Surrogate-model predictions

Li2Te (111) (Fm-3m) deposited on GaGeTe (0001) (R-3m) by estimated r²SCAN+rVV10 -> interfacial work of separation 0.22 J m⁻²
TiB (101) (Pnma) deposited on TaMoN (001) (P4/nmm) by estimated r²SCAN+rVV10 -> interfacial work of separation 2.99 J m⁻²
K2Te (111) (Fm-3m) deposited on Mg3Sb2 (0001) (P-3m1) by estimated r²SCAN+rVV10 -> interfacial work of separation 0.68 J m⁻²
P63/mmc Be(10-11) on Pm-3m SrZrO3(100) by estimated r²SCAN+rVV10 (remark: this method failed a lab check: work of separation) -> interfacial work of separation 1.68 J m⁻²
P63/mmc Ho(0001) on Fm-3m ZrB12(100) by estimated r²SCAN+rVV10 -> interfacial work of separation 4.13 J m⁻²
Ba2ZrO4 (001) (I4/mmm) deposited on NaI (100) (Fm-3m) by estimated r²SCAN+rVV10 -> interfacial work of separation 0.3 J m⁻²
IrO2 (110) (P42/mnm) deposited on PrMg2 (100) (Fd-3m) by estimated r²SCAN+rVV10 -> interfacial work of separation 5.16 J m⁻²
RuAl (111) (Pm-3m) deposited on Hf2Te (001) (C2/m) by estimated r²SCAN+rVV10 -> interfacial work of separation 2.79 J m⁻²
Po (100) (Pm-3m) deposited on Li (110) (Im-3m) by estimated r²SCAN+rVV10 -> interfacial work of separation 1.48 J m⁻²
CuAu (001) (P4/mmm) deposited on AgIn5Se8 (001) (P-42m) by estimated r²SCAN+rVV10 (remark: this method failed a lab check: work of separation) -> interfacial work of separation 1.39 J m⁻²
P63/mmc WSe2(0001) on Fm-3m Ba2MgWO6(111) by estimated r²SCAN+rVV10 -> interfacial work of separation 0.46 J m⁻²
F-43m GaSb(111)A on P63/mmc MnTe(0001) by estimated r²SCAN+rVV10 -> interfacial work of separation 1.06 J m⁻²